However they are worded, all statements below give machine-learned estimates of the named method's results, not calculations or measurements. Some random noise has been added.

The ML-predicted r²SCAN data give the interface segregation energy (lowest-energy interface site minus semiconductor bulk site) for an extra lithium atom between lattice sites at an interface site in the Mg (hcp)/Si(111) stack (remark: an idealized interface) as -0.1 eV.
We report the ML-predicted r²SCAN interface segregation energy (lowest-energy interface site minus semiconductor bulk site) for an interface between Be and SiGe(100) containing a single arsenic atom replacing Si (remark: an idealized interface) as -0.98 eV.
Checked the ML-predicted r²SCAN interfacial dopant segregation energy for one iron atom in an interstitial position located at the Ge(111)/Zr<sub>3</sub>Si<sub>2</sub> boundary (remark: an idealized interface) and got -2.5 eV.
The dopant segregation energy (positive if the dopant prefers the semiconductor interior to every interface site) for tin substituting for Ge at the Os/Ge(111) interface (remark: an idealized interface), according to ML-predicted r²SCAN, is 0.06 eV.
